Estimates for ideal, clean interfaces

When a film of trigonal SiTe2(10-10) on trigonal GeO2(10-11) is calculated with ML-r²SCAN+rVV10 (remark: this method failed a lab check: work of separation), the ideal work of separation (W_sep) is 0.95 J m⁻².
When a film of orthorhombic AuSn4(010) on tetragonal Rb2HgO2(001) is calculated with ML-r²SCAN+rVV10 (remark: this method failed a lab check: work of separation), the ideal work of separation (W_sep) is 0.28 J m⁻².
When a film of hexagonal Ru(10-10) on cubic CoSi(100) is calculated with ML-r²SCAN+rVV10, the ideal work of separation (W_sep) is 4.61 J m⁻².
We ran ML-r²SCAN+rVV10 on a film of hexagonal Ti(10-10) on tetragonal BaZrN2(001) (remark: this method failed a lab check: work of separation) and found that its ideal work of separation (W_sep) is 1.89 J m⁻².
We ran ML-r²SCAN+rVV10 on a film of C15 YNi2(100) on tetragonal RuIn3(001) (remark: this method failed a lab check: work of separation) and found that its ideal work of separation (W_sep) is 2.81 J m⁻².
We ran ML-r²SCAN+rVV10 on a film of hexagonal Co(10-10) on tetragonal CdAs2(100) (remark: this method failed a lab check: work of separation) and found that its ideal work of separation (W_sep) is 1.97 J m⁻².
When a film of Heusler Co2MnGe(111) on orthorhombic InS(010) is calculated with ML-r²SCAN+rVV10 (remark: this method failed a lab check: work of separation), the ideal work of separation (W_sep) is 2.5 J m⁻².
We ran ML-r²SCAN+rVV10 on Pnma PtGe(011) on P63mc BeO(10-10) (remark: this method failed a lab check: work of separation) and found that its ideal work of separation (W_sep) is 0.58 J m⁻².
When Zn(0001) on a SrO(001) substrate is calculated with ML-r²SCAN+rVV10 (remark: this method failed a lab check: a work of adhesion's change between two substrates), the separation work is 0.79 J m⁻².
When a film of tetragonal BaSrTi2O6(110) [perovskite (100)] on orthorhombic SrHfO3(010) is calculated with ML-r²SCAN+rVV10, the ideal work of separation (W_sep) is 3.1 J m⁻².
When Cd(0001) on an α-cristobalite-structured SiO2(001) substrate is calculated with ML-r²SCAN+rVV10 (remark: this method failed a lab check: a work of adhesion's change between two substrates), the separation work is 0.91 J m⁻².
When a film of WC-type ZrTe(10-11) on tetragonal Nb5Se4(110) is calculated with ML-r²SCAN+rVV10, the ideal work of separation (W_sep) is 1.67 J m⁻².